Approximate values from a learned model (not first-principles results)

ML-DFT-r2SCAN run on tetragonal Ti2Ge [I4/mmm, no. 139] finished: imaginary dielectric function ε2(633 nm) = 21.3
ML-DFT-r2SCAN run on tetragonal BaGa3Si [I4mm, no. 107] finished: imaginary dielectric function ε2(633 nm) = 27.3
ML-DFT-r2SCAN run on hexagonal Sr2Ga4MoIr9 [P6_3/mmc, no. 194] finished: imaginary dielectric function ε2(633 nm) = 27.0
ML-DFT-r2SCAN run on orthorhombic Hf4B [Ccce, no. 68] finished: imaginary dielectric function ε2(633 nm) = 19.7
ML-DFT-r2SCAN run on orthorhombic ThCu2Ge2 [Pnma, no. 62] finished: imaginary dielectric function ε2(633 nm) = 25.1
ML-DFT-r2SCAN run on tetragonal CaRu2VP [I4mm, no. 107] finished: imaginary dielectric function ε2(633 nm) = 25.2
ML-DFT-r2SCAN run on tetragonal WFe3Pd2 [P4/mmm, no. 123] finished: imaginary dielectric function ε2(633 nm) = 27.3
ML-DFT-r2SCAN run on CuSe [C2/m] finished: imaginary dielectric function ε2(633 nm) = 5.5
ML-DFT-r2SCAN run on BaLa3In3 [Pmmn] finished: imaginary dielectric function ε2(633 nm) = 20.2
ML-r2SCAN+rVV10 run on orthorhombic Cr3Te [Imm2, no. 44] finished: imaginary dielectric function ε2(633 nm) = 18.1
ML-DFT-r2SCAN run on Ta4SbS5 [Fmmm] finished: imaginary dielectric function ε2(633 nm) = 13.9
ML-DFT-r2SCAN run on hexagonal CaLaIn4Pd2 [P6/mmm, no. 191] finished: imaginary dielectric function ε2(633 nm) = 19.6
ML-DFT-r2SCAN run on orthorhombic CaYCoGe [Amm2, no. 38] finished: imaginary dielectric function ε2(633 nm) = 17.5
ML-DFT-r2SCAN run on Sr2Co3PtSb4 [P-4m2] finished: imaginary dielectric function ε2(633 nm) = 12.4
ML-DFT-r2SCAN run on Sn3Pt2Zn2 [C2/m] finished: imaginary dielectric function ε2(633 nm) = 21.6
ML-DFT-r2SCAN run on trigonal Ca4La21Ga2Fe2 [P-31m, no. 162] finished: imaginary dielectric function ε2(633 nm) = 20.9
ML-DFT-r2SCAN run on orthorhombic Al3Cu [Cmmm, no. 65] finished: imaginary dielectric function ε2(633 nm) = 30.3
ML-DFT-r2SCAN run on tetragonal Ni2ZnGa [P4/mmm, no. 123] finished: imaginary dielectric function ε2(633 nm) = 10.6
ML-DFT-r2SCAN run on trigonal Ca2Mg4AlGe8 [P-3, no. 147] finished: imaginary dielectric function ε2(633 nm) = 18.4
ML-r2SCAN+rVV10 run on orthorhombic In5SnBi2 [Pbam, no. 55] finished: imaginary dielectric function ε2(633 nm) = 26.3
ML-DFT-r2SCAN run on monoclinic La3Ge4Ir2 [C2/m, no. 12] finished: imaginary dielectric function ε2(633 nm) = 16.3
ML-r2SCAN+rVV10 run on tetragonal Ba2IrPtGe [P4/mmm, no. 123] finished: imaginary dielectric function ε2(633 nm) = 11.1
ML-DFT-r2SCAN run on Zr22C6Se9N6 [Pmm2] finished: imaginary dielectric function ε2(633 nm) = 15.5
ML-DFT-r2SCAN run on hexagonal Sr2Pd2SnP [P-6m2, no. 187] finished: imaginary dielectric function ε2(633 nm) = 9.9
ML-DFT-r2SCAN run on tetragonal Mn3Ni3Ir12Ru2Rh12 [P4/mmm, no. 123] finished: imaginary dielectric function ε2(633 nm) = 36.9
ML-DFT-r2SCAN run on Ca2Cu2Pt [P4/mbm] finished: imaginary dielectric function ε2(633 nm) = 13.9
ML-r2SCAN+rVV10 run on trigonal Ti6Mn3Ag2Te13Se [P-3m1, no. 164] finished: imaginary dielectric function ε2(633 nm) = 11.7
ML-DFT-r2SCAN run on Hf2PdPt5 [Pbam] finished: imaginary dielectric function ε2(633 nm) = 33.3
ML-DFT-r2SCAN run on rhombohedral Mn3FeSe6 [R-3, no. 148] finished: imaginary dielectric function ε2(633 nm) = 10.5
ML-DFT-r2SCAN run on tetragonal Sr2ZnIn3Cu8 [I4/mmm, no. 139] finished: imaginary dielectric function ε2(633 nm) = 14.8
ML-DFT-r2SCAN run on tetragonal ScPd3Al2 [P4/mmm, no. 123] finished: imaginary dielectric function ε2(633 nm) = 8.6
ML-DFT-r2SCAN run on rhombohedral ordered Ca0.25Sr0.75Ir2 [R3m, no. 160] finished: imaginary dielectric function ε2(633 nm) = 32.3